Formula  Functional  Remark  W_sep [J m-2]
I-42d ZnSiAs2(110) on Fm-3m Cu(110)  ML-r²SCAN+rVV10  this method failed a lab check  2.01
ThRh₃(100) (Pm3̄m) on Ba₃SiO₅(112) (I4/mcm)  ML-r²SCAN+rVV10  this method failed a lab check  1.28
NbB(001) (Cmcm) on TlF(001) (Pbcm)  ML-r²SCAN+rVV10  this method failed a lab check  1.43
YNiSb(110) (F4̄3m) on V₃B₂(100) (P4/mbm), fit 2  ML-r²SCAN+rVV10  this method failed a lab check  3.32
TiGe₂(111) (Fddd) on YGa₂(0001) (P6/mmm)  ML-r²SCAN+rVV10  this method failed a lab check  2.68
Ta₃B₂(100) (P4/mbm) on TbTe(100) (Fm3̄m)  ML-r²SCAN+rVV10  this method failed a lab check  2.32
Ba₃Nb₂O₈(011̄5) (R3̄m) on Tl₂PtCl₆(111) (Fm3̄m)  ML-r²SCAN+rVV10  this method failed a lab check  0.51
RuS₂(100) (Pa3̄) on RuAl₂(101) (Fddd)  ML-r²SCAN+rVV10  this method failed a lab check  2.40
P63/mmc AuSn(10-11) on Cmmm Ta5B6(010)  ML-r²SCAN+rVV10  this method failed a lab check  2.96
Pa-3 RuSe2(100) on P-4m2 Si3Ge(112) [diamond structure (110)], fit 2  ML-r²SCAN+rVV10  this method failed a lab check  1.93
R-3m B13C2(0001) on P-6m2 WC(10-10)  ML-r²SCAN+rVV10  this method failed a lab check  4.92
TiO₂(101) (P4₂/mnm) on ZnO(101̄0) (P6₃mc)  ML-r²SCAN+rVV10  this method failed a lab check  1.30